# Properties predicted by machine learning for possibly hypothetical materials

[ML-r²SCAN] Ag4P (No. 166): R at λ = 550 nm = 54.4 %